| Compound | Space group | System | Method | Lattice thermal conductivity along [001] [W/m·K] |
|---|---|---|---|---|
| Li<sub>2</sub>NiO<sub>2</sub> | Immm | at 300 kelvin | ML-DFT (r2SCAN) | 21 |
| Na<sub>2</sub>BeSi<sub>2</sub>O<sub>6</sub> | Fdd2 | at 300 kelvin | ML-DFT (r2SCAN) | 3.5 |
| Np<sub>7</sub>PaP<sub>8</sub>Se<sub>24</sub>S<sub>8</sub> | P2<sub>1</sub>/c | at 300 kelvin | ML-r2SCAN+rVV10 | 0.9 |
| Rb6OTe2 | P-3m1 | at 300 K | ML-r2SCAN+rVV10 | 0.6 |
| CoCu<sub>2</sub>O<sub>2</sub> | I4<sub>1</sub>/amd | at 300 kelvin | ML-DFT (r2SCAN) | 7 |
| NiMoS<sub>4</sub> | Imma | at 300 kelvin | ML-r2SCAN+U | 7 |
| AgHf4(AsO4)6 | P-1 | at 300 K | ML-DFT (r2SCAN) | 1.2 |
| Mg<sub>2</sub>RhZrO<sub>8</sub> | Cmmm | at 300 kelvin | ML-DFT (r2SCAN) | 11 |
| BaMo2O2(As2O7)2 | P21/c | at 300 K | ML-r2SCAN+U | 1.0 |
| Rb<sub>2</sub>CdSiS<sub>4</sub> | Pmn2<sub>1</sub> | at 300 kelvin | ML-DFT (r2SCAN) | 0.8 |
| BiTaO4 | C2/c | at 300 K | ML-DFT (r2SCAN) | 2.8 |
| CaAgScTe3 | P21/m | at a temperature of 300 K | ML-DFT (r2SCAN) | 0.8 |
| Sr2YScP4 | C2/c | at 300 K | ML-r2SCAN+rVV10 | 4 |
| Ca<sub>2</sub>SO<sub>5</sub> | C2 | at 300 kelvin | ML-DFT (r2SCAN) | 3.1 |
| ScCoGaO<sub>4</sub> | C2 | at 300 kelvin | ML-r2SCAN+U | 17 |
| C2H6MgO6 | P21/c | at 300 K | ML-DFT (r2SCAN) | 2.2 |